# Values estimated by a neural network

## Bi2 Cu2 La1 O4 Se2 in I4/mmm
ML-r²SCAN+rVV10 results
incompressibility: 75 GPa

## (20-1) Bi3 P8 Sc8 surface in C2/m
ML-DFT-r2SCAN results
electron work function: 4.38 eV

## (100) ordered Ga0.875Al0.125P surface in F-43m, from the bulk band edges
ML-DFT-HSE06 results
ionization potential (IP): 5.35 eV

## (11-3) Pa1 Si2 Tb1 surface in P2/m
ML-DFT-r2SCAN results
electron work function: 3.51 eV